Estimated by a model fitted to DFT

Within ML-predicted HSE06, substitutional Cu on the Hf sublattice next to a C atom at an interstitial site in monoclinic HfO2 in P21/c (remark: shallow levels aren't counted) is found to have a transition level above valence band (+1/-1) of 3.55 eV.
F substituting for Ca next to the Te-on-F substitution in fluorite CaF2 was studied in surrogate HSE06 (remark: shallow levels aren't counted), where its -2/-4 thermodynamic level (from VBM) equals 7.13 eV.